glassy 75TeO2·25SiO2 | ML-r2SCAN with HSE06's shift (remark: a learned potential made the glass; this method failed a lab check) | predicted Tauc gap 3.7 eV
amorphous In57Zn33La10 oxide | ML-r2SCAN with HSE06's shift (remark: a learned potential made the glass; this method failed a lab check) | predicted Tauc gap 2.2 eV
amorphous Si14In28As7Se51 | ML-r2SCAN with HSE06's shift (remark: a learned potential made the glass; this method failed a lab check) | predicted Tauc gap 1.2 eV
glassy Si31Sb12Te57 | ML-r2SCAN with HSE06's shift (remark: a learned potential made the glass; this method failed a lab check) | predicted Tauc gap 1.1 eV
glassy 32.5Al2O3·59.6SiO2·7.9GeO2 | ML-r2SCAN with HSE06's shift (remark: a learned potential made the glass; this method failed a lab check) | predicted Tauc gap 5.6 eV
glassy In18Ag8Ge25Te49 | ML-r2SCAN with HSE06's shift (remark: a learned potential made the glass; this method failed a lab check) | predicted Tauc gap 0.4 eV
glassy 88.3SiO2·7.8B2O3·3.9P2O5 | ML-r2SCAN with HSE06's shift (remark: a learned potential made the glass; this method failed a lab check) | predicted Tauc gap 8.1 eV
amorphous Zr69Ti17Ba14 oxide | ML-r2SCAN with HSE06's shift (remark: a learned potential made the glass; this method failed a lab check) | predicted Tauc gap 4.6 eV
glassy Zr0.85Mg0.15O0.602N0.832 | ML-r2SCAN with HSE06's shift (remark: a learned potential made the glass; this method failed a lab check) | predicted Tauc gap 2.9 eV
amorphous Ge9Te80Se11 | ML-r2SCAN with HSE06's shift (remark: a learned potential made the glass; this method failed a lab check) | predicted Tauc gap 0.6 eV
glassy Ge4As11Te78Se7 | ML-r2SCAN with HSE06's shift (remark: a learned potential made the glass; this method failed a lab check) | predicted Tauc gap 0.6 eV
glassy Al0.72Hf0.28O0.736N0.602 | ML-r2SCAN with HSE06's shift (remark: a learned potential made the glass; this method failed a lab check) | predicted Tauc gap 4.0 eV
glassy Al9Si26Te34S31 | ML-r2SCAN with HSE06's shift (remark: a learned potential made the glass; this method failed a lab check) | predicted Tauc gap 1.5 eV
glassy Ge2Te26Se72 | ML-r2SCAN with HSE06's shift (remark: a learned potential made the glass; this method failed a lab check) | predicted Tauc gap 1.0 eV
glassy Ge38Sb21Te28Se13 | ML-r2SCAN with HSE06's shift (remark: a learned potential made the glass; this method failed a lab check) | predicted Tauc gap 0.4 eV
amorphous Hf81Ni19 oxide | ML-r2SCAN with HSE06's shift (remark: a learned potential made the glass; this method failed a lab check) | predicted Tauc gap 4.8 eV
glassy B0.52Si0.28Zn0.2O0.616N0.616 | ML-r2SCAN with HSE06's shift (remark: a learned potential made the glass; this method failed a lab check) | predicted Tauc gap 4.4 eV
amorphous W93Si7 oxide | ML-r2SCAN with HSE06's shift (remark: a learned potential made the glass; this method failed a lab check) | predicted Tauc gap 4.0 eV
silicon lanthanum yttrium oxynitride glass (La/(Si+La+Y) = 0.43, Y/(Si+La+Y) = 0.07, N/(N+O) = 0.09) | ML-r2SCAN with HSE06's shift (remark: a learned potential made the glass; this method failed a lab check) | predicted Tauc gap 5.2 eV
amorphous Ni68Si21Hf11 oxide | ML-r2SCAN with HSE06's shift (remark: a learned potential made the glass; this method failed a lab check) | predicted Tauc gap 4.6 eV
glassy 68Ta2O5·17Y2O3·15Al2O3 | ML-r2SCAN with HSE06's shift (remark: a learned potential made the glass; this method failed a lab check) | predicted Tauc gap 4.8 eV
glassy La5Te39S56 | ML-r2SCAN with HSE06's shift (remark: a learned potential made the glass; this method failed a lab check) | predicted Tauc gap 0.8 eV
amorphous Hf44Si35Ir21 oxide | ML-r2SCAN with HSE06's shift (remark: a learned potential made the glass; this method failed a lab check) | predicted Tauc gap 4.5 eV
glassy Sn45B9Te19Se27 | ML-r2SCAN with HSE06's shift (remark: a learned potential made the glass; this method failed a lab check) | predicted Tauc gap 0.6 eV